Surrogate-model predictions

Calculations on Re at a site normally held by Zr immediately neighbouring Ge at a site normally held by Zr in baddeleyite (ZrO2) with estimated HSE06 (remark: shallow levels aren't counted) yield a transition level above valence band (-2/-3) of 5.01 eV.
With surrogate HSE06, we obtain for the first-neighbour pair formed by an extra Be atom between lattice sites and one Ge atom in place of a host Si atom in α-quartz SiO2 (P3221) (remark: shallow levels aren't counted) a +1/0 level, VBM-referenced of 4.68 eV.
With ML-predicted HSE06, we obtain for a vacancy of S next to interstitial Cl in 2H-MoS2 (P63/mmc) a reaction energy gain for v_S(-1) + Cl_i(+1) → v_S–Cl_i(0) of 2.08 eV.
Calculations on the Hf_In-V_In pair in zinc-blende InP with estimated HSE06 (remark: shallow levels aren't counted) yield a distance of the -1/-2 level below the conduction band of 0.63 eV.
With estimated HSE06, we obtain for the nearest-neighbour configuration of one Cu atom in an interstitial position and substitutional Ge on the Al site in α-Al2O3 a charge-conserving binding energy for Ge_Al(+1) + Cu_i(+1) → Ge_Al–Cu_i(+2) of -0.26 eV.
Calculations on a complex of Sc substituting for Si and Sn on the Si sublattice at nearest-neighbour separation in beta-Si3N4 with ML-predicted HSE06 yield a pair binding energy (Sc_Si(+1) + Sn_Si(0) → Sc_Si–Sn_Si(+1)) of 0.16 eV.
Calculations on a complex of Be at an In site and Zr substituting for In in bixbyite In2O3 with estimated HSE06 (remark: shallow levels aren't counted) yield a +2/+1 thermodynamic level (from VBM) of 0.59 eV.
With estimated HSE06, we obtain for Be on Hf's site next to a vacancy of Zr in HfZrO4 (Pc) (an ordered alloy) a binding energy (positive if they attract) (Be_Hf(-2) + v_Zr(-2) → Be_Hf–v_Zr(-4)) of 0.41 eV.
Calculations on the Zn-on-Si substitution and the Ti_Si substitutional defect side by side in hafnon, HfSiO4 with ML-estimated HSE06 yield a complex binding energy, Ti_Si(0) + Zn_Si(+1) → Ti_Si–Zn_Si(+1) of 0.3 eV.
Calculations on C on Ga's site next to W on Ga's site in wurtzite GaN with ML-HSE06 yield a pair binding energy (C_Ga(+1) + W_Ga(0) → C_Ga–W_Ga(+1)) of 0.78 eV.
Calculations on the interstitial Nb atom carrying total charge +2 in zircon, ZrSiO4 with ML-predicted r2SCAN yield a migration barrier of 0.58 eV.
With ML-predicted HSE06, we obtain for one Al atom in place of a host W atom adjacent to B at a site normally held by W in tungstenite (WS2) (P63/mmc) a binding energy (positive if they attract) (Al_W(-1) + B_W(-1) → Al_W–B_W(-2)) of 0.15 eV.
Calculations on Li at an interstitial site and a single Re atom replacing Zn side by side in cubic ZnSe with estimated HSE06 yield an energy released by the reaction Re_Zn(0) + Li_i(+1) → Re_Zn–Li_i(+1) of 0.19 eV.
Calculations on interstitial Li next to interstitial Mn in diamond cubic Si with ML-estimated HSE06 yield a binding energy in the neutral charge state of 0.49 eV.
Calculations on the nearest-neighbour pair of an extra C atom between lattice sites and the Ga_Ge substitutional defect in rutile GeO2 with ML-estimated HSE06 yield a binding energy (positive if they attract) (Ga_Ge(-1) + C_i(+2) → Ga_Ge–C_i(+1)) of 1.27 eV.
Calculations on Ga on C's site next to interstitial Na in 4H-SiC (P63mc) with ML-HSE06 yield a stabilization energy of the pair in Ga_C(0) + Na_i(+1) → Ga_C–Na_i(+1) of 0.47 eV.
Calculations on substitutional W on the Hf site directly beside one B atom in place of a host Hf atom in polar orthorhombic HfO2 (Pca21) with estimated HSE06 yield a stabilization energy of the pair in B_Hf(-1) + W_Hf(-2) → B_Hf–W_Hf(-3) of 0.26 eV.
With ML-predicted r2SCAN, we obtain for C(Te) diffusing via V(Te) in the 0 charge state in CdTe (F-43m) (zinc-blende) a rate-limiting migration barrier of 1.75 eV.
Calculations on a Mn_i interstitial beside interstitial Mn in α-Ge with ML-HSE06 yield a pair binding energy for a Fermi level at the conduction band's bottom of 0.99 eV.
Calculations on vanadium migration by the interstitial mechanism in SiGe (F-43m) (ordered zinc-blende, charge 0) with surrogate r2SCAN yield a migration barrier of 1.36 eV.
Calculations on a complex of Al replacing a C atom and Lu in place of one C atom in diamond (C) with ML-predicted HSE06 yield a binding energy for Al_C(-1) + Lu_C(+1) → Al_C–Lu_C(0) of 4.04 eV.
Calculations on Ba replacing a Ga atom paired with Cd on the Ga site in β-Ga2O3 (C2/m) with ML-estimated HSE06 (remark: shallow levels aren't counted) yield a 0/-1 level, VBM-referenced of 1.37 eV.
Calculations on a complex of an iron atom occupying an aluminum site and antimony on the aluminum site in wurtzite AlN with surrogate HSE06 (remark: shallow levels aren't counted) yield a CBM-referenced depth of ε(+1/0) of 1.59 eV.
Calculations on Ta on Si's site next to interstitial Ni in Si2N2O (Cmc21) with ML-predicted HSE06 (remark: shallow levels aren't counted) yield a thermodynamic charge transition level (+2/+1) from the valence band of 1.3 eV.